Machine-learning estimates for materials that may not exist (not calculations).

At the ML-r2SCAN+rVV10 level, a BaYAgTe2S4(001) slab (P-1) (from the bulk band edges) shows an E_vac − E_VBM of 4.9 eV.